Estimated by a model fitted to DFT

ML-estimated DFT-HSE06 run on polar orthorhombic HfO₂ [Pca2₁], C–In defect pair (C_Hf–In_Hf) (remark: shallow levels aren't counted) finished: transition level below conduction band (+1/0) = 5.07 eV